Surrogate-model predictions

When Se on a lattice site complexed with Cr at an interstitial site in silicon is calculated with ML-predicted HSE06, the binding energy (positive if they attract) (Se_Si(0) + Cr_i(+1) → Se_Si–Cr_i(+1)) is 0.87 eV.
When a Nb-for-Hf substitution complexed with a Se-for-O substitution in ferroelectric orthorhombic hafnium oxide is calculated with surrogate HSE06, the binding energy (positive if they attract) (Fermi level at the host's own trapped hole's level) is -0.84 eV.